Estimates from a network trained on simulations (not simulated directly):

With an ML model of a dielectric-dependent hybrid + spin-orbit coupling, we obtain for a β-AlIn0.5Ga0.5O3/β-AlIn0.25Ga0.75O3 heterostructure, (001) orientation, at the in-plane lattice constant of β-Ga2O3 (remark: this method failed a lab check) a conduction-band offset (second layer minus the first layer) of 0.41 eV.